ML estimates for known or invented materials (not calculations).

According to ML-r²SCAN+rVV10, LiFr2PS4 (space group Fddd, No. 70) (at 300 K) has a lattice contribution to thermal conductivity in the isotopically pure limit of 0.56 W m-1 K-1.
At the ML-r2SCAN level, W3Ni2MgBa6O18 (space group I4/mmm, No. 139) shows a mh* of 2.92 m_e.